Surrogate-model predictions

| crystal | theory | remark | interfacial work of separation [J/m^2] |
|---|---|---|---|
| Immm Nb₃B₄(001) on top of P4̄m2 AlGaAs₂(112) [zincblende (110)] | ML-predicted r2SCAN+rVV10 | this method failed a lab check: work of separation | 2.72 |
| Pm3̄m MgAg(110) on top of Cmcm ScGe(001) | ML-predicted r2SCAN+rVV10 | - | 1.56 |
| I4/mmm MoSi₂(101) on top of Fm3̄m Pb(111) | ML-predicted r2SCAN+rVV10 | - | 1.63 |
| P3̄m1 Ti₂O(0001) on top of P6/mmm HfB₂(101̄1) | ML-predicted r2SCAN+rVV10 | - | 4.56 |
| Pm3̄m ErMg(100) on top of F4̄3m BeSe(110) | ML-predicted r2SCAN+rVV10 | this method failed a lab check: work of separation | 1.46 |
| Cmcm CaTi₂O₄(010) on top of I4/mmm NbGa₃(112) | ML-predicted r2SCAN+rVV10 | - | 2.04 |
| P2₁ Te₂O₅(101̄) on top of R3̄m KNdTe₂(0001) | ML-predicted r2SCAN+rVV10 | - | 0.9 |
| Fm3̄m LaMg₃(110) on top of Im3̄ CoSb₃(110) | ML-predicted r2SCAN+rVV10 | this method failed a lab check: work of separation | 2.11 |
| MoB(110) (α-MoB structure) covered by TiN(001) | ML-predicted r2SCAN+rVV10 | this method has passed no lab check, and failed one on pairs that react | 1.9 |
| Fm-3m Th(110) on R-3m SrCN2(01-12) | ML-predicted r2SCAN+rVV10 | this method failed a lab check: work of separation | 0.87 |
| P6₃/mmc Tc(101̄0) on top of I4/mmm MoSi₂(101) | ML-predicted r2SCAN+rVV10 | - | 4.95 |
| TiO₂(001) (brookite structure) covered by Al(111) | ML-predicted r2SCAN+rVV10 | this method failed a lab check: a work of adhesion's change between two substrates | 1.27 |
| R-3m B6As(01-12) on F-43m ZnS(110) | ML-predicted r2SCAN+rVV10 | - | 1.67 |
| R3̄m LiPb(101̄1) on top of Cmcm YSi(010) | ML-predicted r2SCAN+rVV10 | - | 1.43 |
| P4/mmm CuAu(001) on P63/mmc Ti(0001) | ML-predicted r2SCAN+rVV10 | - | 4.03 |
| Cmcm ZrSi(010) on top of Fm3̄m TiC(100) | ML-predicted r2SCAN+rVV10 | - | 2.32 |